Surrogate-model predictions

crystal & theory & remark & ideal work of separation [J/m2] \\
\hline
cubic aluminum antimonide (110)/cubic cadmium sulfide (110) interface & ML-estimated r²SCAN+rVV10 & - & 1.43 \\
orthorhombic tungsten ditelluride (001)/cubic niobium monoxide (110) interface & ML-estimated r²SCAN+rVV10 & - & 0.71 \\
P63/m Nb3S4(10-10) on Fm-3m HgPo(100) & ML-estimated r²SCAN+rVV10 & - & 1.42 \\
orthorhombic neodymium gallate (110)/hexagonal aluminum nitride (11$\bar{2}$0) interface & ML-estimated r²SCAN+rVV10 & - & 2.48 \\
hexagonal LaGa$_2$(0001)/cubic tantalum(110) interface & ML-estimated r²SCAN+rVV10 & - & 3.69 \\
cubic zinc diselenide (100)/cubic iron monosilicide (100) interface & ML-estimated r²SCAN+rVV10 & - & 1.95 \\
tetragonal dititanium nitride (110)/cubic neodymium monoselenide (100) interface & ML-estimated r²SCAN+rVV10 & - & 2.08 \\
hexagonal Nb$_4$AlC$_3$(0001)/cubic YPt$_2$(110) interface & ML-estimated r²SCAN+rVV10 & - & 4.16 \\
hexagonal aluminum diboride (10$\bar{1}$2)/tetragonal Ca$_4$P$_2$O(101) interface & ML-estimated r²SCAN+rVV10 & this method failed a lab check: work of separation & 1.22 \\
hexagonal LaCu$_2$(0001)/tetragonal NbRu(101) interface & ML-estimated r²SCAN+rVV10 & - & 3.36 \\
gallium selenide (0001) [P$\bar{6}$m2]/monoclinic zinc tungstate (110) interface & ML-estimated r²SCAN+rVV10 & - & 0.3 \\
cubic FeNi$_3$(111)/hexagonal niobium digermanide (0001) interface & ML-estimated r²SCAN+rVV10 & - & 3.86 \\
orthorhombic tungsten ditelluride (001)/orthorhombic copper zinc silicon sulfide (010) interface & ML-estimated r²SCAN+rVV10 & this method failed a lab check: work of separation & 0.42 \\
cubic Mo$_3$Ga(110)/cubic LaMg(100) interface & ML-estimated r²SCAN+rVV10 & - & 3 \\
rhenium(0001)–yttrium hexaboride (111) (calcium hexaboride structure) interface & ML-estimated r²SCAN+rVV10 & this method has passed no lab check, and failed one on pairs that react & 3.39 \\
P63/mmc Mg(0001) on Fm-3m CeO2(110) & ML-estimated r²SCAN+rVV10 & this method failed a lab check: work of separation & 1.63 \\
hexagonal Zr$_5$Al$_3$C(10$\bar{1}$0)/hexagonal magnesium(0001) interface & ML-estimated r²SCAN+rVV10 & - & 2.05 \\
I4/mmm Hf3Te2(001) on P-6m2 MoC(10-10) & ML-estimated r²SCAN+rVV10 & - & 0.55 \\
cubic ZrCoBi(100)/tetragonal neodymium oxybromide (001) interface & ML-estimated r²SCAN+rVV10 & - & 0.49 \\
NiAl(110) on Si2N2O(110) (sinoite structure) & ML-estimated r²SCAN+rVV10 & this method failed its lab check & 1.65 \\
P63/mmc Ti(0001) on P-3c1 Mg4Nb2O9(0001) & ML-estimated r²SCAN+rVV10 & this method failed a lab check: work of separation & 2.79 \\
tetragonal NbIr(110)/orthorhombic AlO$_2$H(100) interface & ML-estimated r²SCAN+rVV10 & this method failed a lab check: work of separation & 0.85 \\
rhombohedral sodium yttrium sulfide (0001)/cubic lithium sulfide (111) interface & ML-estimated r²SCAN+rVV10 & - & 0.69 \\
Fm-3m VN(100) on I-42d AgAlTe2(110) & ML-estimated r²SCAN+rVV10 & this method failed a lab check: work of separation & 0.76 \\